Estimates, from a fitted model

Room-temperature ML-estimated enthalpy of formation from the elements of KC6Cl19AuN3: -0.43 eV/atom
Room-temperature ML-estimated enthalpy of formation from the elements of Cu2SO3: -0.93 eV/atom
Room-temperature ML-estimated enthalpy of formation from the elements of IrSn3: -0.27 eV/atom
Room-temperature ML-estimated enthalpy of formation from the elements of ZnSiBaO4: -3.01 eV/atom